non-crystalline Si:H (5 at.% H, mass density 2.280 g cm⁻³) / ML-r2SCAN+rVV10 (remark: a learned potential made the glass) / formation energy: 0.27 eV/atom
amorphous B53N34Si13 at 1.833 g/cm³ / ML-r2SCAN+rVV10 (remark: a learned potential made the glass) / formation energy: -0.42 eV/atom
non-crystalline SiC1.591N1.955 (mass density 2.787 g cm⁻³) / ML-r2SCAN+rVV10 (remark: a learned potential made the glass) / formation energy: -0.42 eV/atom
non-crystalline (Te0.56Hf0.44)O2 / ML-r2SCAN+rVV10 (remark: a learned potential made the glass) / formation energy: -2.22 eV/atom
non-crystalline Ta-Ba-O (cation ratio Ta:Ba = 58:42) / ML-r2SCAN+rVV10 (remark: a learned potential made the glass) / formation energy: -3.21 eV/atom
non-crystalline P-Si-Hf-O (cation ratio P:Si:Hf = 72:16:12) / ML-r2SCAN+rVV10 (remark: a learned potential made the glass) / formation energy: -2.55 eV/atom
non-crystalline Te-Se-Sb-Ge (27 at.% Se, 23 at.% Sb and 16 at.% Ge, balance Te) / ML-r2SCAN+rVV10 (remark: a learned potential made the glass) / formation energy: -0.06 eV/atom
non-crystalline Ti-Zr-Ba-O (cation ratio Ti:Zr:Ba = 46:40:14) / ML-r2SCAN+rVV10 (remark: a learned potential made the glass) / formation energy: -3.49 eV/atom